Neural-network predictions.

Within ML-DFT-r2SCAN, B₃C₁₀P₃ in Cm is found to have a formation energy of -0.1 eV/atom.
the NbN (100) [Fm3̄m]/GeSe (100) [Pnma] interface was studied in ML-r2SCAN+rVV10 (remark: this method failed a lab check), where its work of separation equals 0.9 J/m².
The (10-1) surface of Rh2GaSn in P21 was studied in ML-RPBE, where its adsorption energy of C by RPBE equals 3.1 eV.
niobium titanium zinc tellurium oxide glass (Ti/(Nb+Ti+Zn+Te) = 0.24, Zn/(Nb+Ti+Zn+Te) = 0.07, Te/(Nb+Ti+Zn+Te) = 0.06) was studied in ML-r2SCAN+rVV10 (remark: a learned potential made the glass), where its formation energy equals -2.8 eV/atom.
Within an ML model of the study of a defect (r2SCAN+rVV10, against HSE06's band edges), a Fe substitutional on As (FeAs) in In₃AsSe₆ in P1̄ (remark: further charges may be stable) is found to have a defect's formation energy in mid-gap, under the growth that favours it of 0.8 eV.
The (211̄) surface of VPbCsSe₄ in P2₁/c (from the bulk band edges) was studied in ML-DFT-HSE06, where its ionization potential equals 5.6 eV.
Cu₃EuPb₂Ba₂O₈ in P4/mmm was studied in ML-r2SCAN+U, where its predicted band gap equals 0.1 eV.
CaZn₂As₂ (0001) [P3̄m1] on a Cu₂ZnGeSe₄ (101) [I4̄2m] substrate was studied in ML-r2SCAN+rVV10 with HSE06 band edges, where its valence offset (film less substrate) equals 0.6 eV.
Within ML-DFT-r2SCAN, As–Se–S glass (5 at.% As, 59 at.% Se and 36 at.% S) (remark: a learned potential made the glass) is found to have a static dielectric constant of 6.7.
Pt₁₇Zn₁₂Mg₃₅Y₁₅ in I4/mmm was studied in ML-DFT-r2SCAN, where its bulk modulus equals 75 GPa.
CeGaPN in P-1 was studied in ML-r2SCAN+rVV10, where its electron effective mass equals 1.6 m_e.
Within ML-r2SCAN+rVV10 with HSE06 band edges, a film of Ti₃AlC (100) [Pm3̄m] on AlTaO₄ (010) [Pbcn] (remark: this method failed a lab check) is found to have an electron barrier of 0.6 eV.